Estimates for ideal, clean interfaces

Within ML-r²SCAN+rVV10, the Ca(001)/N-terminated antiperovskite-structured Ti3AlN(001) interface (remark: this method has passed no lab check, and failed one on pairs that react) is found to have an interface separation energy of 1.41 J m⁻². a film of TiB(001) on AgAlTe2(110) was studied in ML-r²SCAN+rVV10 (remark: this method failed a lab check: work of separation), where its work of separation per unit area equals 2.22 J m⁻². a film of ZrRh3(111) on NbGe2(10-10) was studied in ML-r²SCAN+rVV10, where its work of separation per unit area equals 3.84 J m⁻². a film of CoSi2(110) on ZrNi3(0001) was studied in ML-r²SCAN+rVV10, where its work of separation per unit area equals 4.07 J m⁻². a film of Mo2GaC(0001) on ZrS(001) was studied in ML-r²SCAN+rVV10, where its work of separation per unit area equals 2.71 J m⁻². a film of InTe(111) on SrGa2Te4(010) was studied in ML-r²SCAN+rVV10 (remark: this method failed a lab check: work of separation), where its work of separation per unit area equals 0.53 J m⁻². a film of Ra(110) on AlGaN2(010) [wurtzite (10-10)] was studied in ML-r²SCAN+rVV10 (remark: this method failed a lab check: work of separation), where its work of separation per unit area equals 1.42 J m⁻². a film of ScPt3(111) on ScNi2(111) was studied in ML-r²SCAN+rVV10, where its work of separation per unit area equals 4.09 J m⁻². Within ML-r²SCAN+rVV10, a film of Pt3Ge(101) on Ti5Al2C3(0001) is found to have a work of separation per unit area of 5.14 J m⁻². Within ML-r²SCAN+rVV10, a film of hexagonal Co(10-10) on TiIr3(100) is found to have a work of separation per unit area of 4.82 J m⁻². a film of IrSi(101) on SiC(110) [F-43m] was studied in ML-r²SCAN+rVV10 (remark: this method failed a lab check: work of separation), where its work of separation per unit area equals 3.42 J m⁻². Within ML-r²SCAN+rVV10, a film of Cs2TeBr6(111) on KDyS2(0001) is found to have a work of separation per unit area of 0.36 J m⁻². a film of Rh(110) on TaRu(111) was studied in ML-r²SCAN+rVV10, where its work of separation per unit area equals 6.44 J m⁻². Within ML-r²SCAN+rVV10, a film of Pt3Ge(101) on LaMg2(111) is found to have a work of separation per unit area of 3.78 J m⁻². the Ti(0001)/antifluorite-structured Na2O(111) interface was studied in ML-r²SCAN+rVV10 (remark: this method failed a lab check: a work of adhesion's change between two substrates), where its interface separation energy equals 1 J m⁻². a film of SiTe2(10-10) on FeSn(20-21) was studied in ML-r²SCAN+rVV10, where its work of separation per unit area equals 1.31 J m⁻².